# Learned estimates of DFT results for known or invented materials (not first-principles results)

crystal; symmetry; theory; result
ReSmFr2N4; P21/m; ML-DFT (r2SCAN); electronic part of the relative permittivity at the r²SCAN level 4.8
CrMnCs3O8; R3m; ML-hybrid DFT (HSE06); high-frequency relative permittivity 2.8
Ti2InNaO6; I4mm; ML-DFT (r2SCAN); electronic part of the relative permittivity at the r²SCAN level 4.4
SnZrNiO6; Pca21; ML-hybrid DFT (HSE06); high-frequency relative permittivity 6.2
Mg5SSe4; I-42d; ML-r2SCAN and r2SCAN+rVV10; high-frequency relative permittivity 4.1
TaMoTe3I; Pmna; ML-hybrid DFT (HSE06); high-frequency relative permittivity 12
CaBa2O2I2; C2/m; ML-HSEsol; high-frequency relative permittivity 3.7
InCo4BaO7; P1; ML-hybrid DFT (HSE06); high-frequency relative permittivity 4.6
TaCoSr3O7; Aea2; ML-hybrid DFT (HSE06); high-frequency relative permittivity 4.3
SiNi3Ge2B6O18; Cc; ML-hybrid DFT (HSE06); high-frequency relative permittivity 3.2
Bi5SrO9; P1; ML-r2SCAN+rVV10 and HSE06; high-frequency relative permittivity 5.5
Al2Si2Te7; C2; ML-DFT (r2SCAN); electronic part of the relative permittivity at the r²SCAN level 8
Cd3Ba2Se3O12; P63; ML-hybrid DFT (HSE06); high-frequency relative permittivity 3.1
PtYSbO6; P-31c; ML-DFT (r2SCAN); high-frequency relative permittivity 4.6
TiRbO3; C2/m; ML-DFT (r2SCAN); high-frequency relative permittivity 3.4
FeCaOS; Cmc21; ML-r2SCAN and HSE06; high-frequency relative permittivity 4.7
GaGdO3; Pc; ML-hybrid DFT (HSE06); high-frequency relative permittivity 4.0
Sc2YTl3Te6; C2/m; ML-DFT (r2SCAN); electronic part of the relative permittivity at the r²SCAN level 10
TaLaO4; P31m; ML-hybrid DFT (HSE06); high-frequency relative permittivity 4.4
Na2LiSbO4; P-42c; ML-DFT (r2SCAN); electronic part of the relative permittivity at the r²SCAN level 2.8
RhNiMnF6; R3m; ML-hybrid DFT (HSE06); high-frequency relative permittivity 2.8
PtCuPS2; Cmc21; ML-hybrid DFT (HSE06); high-frequency relative permittivity 14
LiAgTc2O8; P-4m2; ML-DFT (r2SCAN); electronic part of the relative permittivity at the r²SCAN level 3.7
Rb3Ta3W13S32; P-6m2; ML-r2SCAN and r2SCAN+rVV10; high-frequency relative permittivity 7.6
YLiO2; Pnma; ML-HSE06, on the structure from r2SCAN; high-frequency relative permittivity 3.3
CdS2O6F2; R-3; ML-hybrid DFT (HSE06); high-frequency relative permittivity 2.2
Ti2CrTc3O9; C2/m; ML-r2SCAN+U and HSE06; high-frequency relative permittivity 8
Nb3Sc11O24; P1; ML-hybrid DFT (HSE06); high-frequency relative permittivity 4.4
Ag3BrCl2; Cmcm; ML-DFT (r2SCAN); high-frequency relative permittivity 4.3
Sr2NF; R-3m; ML-DFT (r2SCAN); high-frequency relative permittivity 4.2
Rb2CsTeF5; P4/mbm; ML-hybrid DFT (HSE06); high-frequency relative permittivity 2.3
HgAg48S23; Amm2; ML-DFT (r2SCAN); high-frequency relative permittivity 9